Estimates, from a fitted model

Among its properties, In0.176Ga0.528Pd0.794Au0.502 (Pm-3m) has an ML-estimated lattice constant a of 5.397 Angstrom.
The ML-estimated a-axis lattice constant of LaFeTeS6 (P-3) takes the value 13.65 ångströms.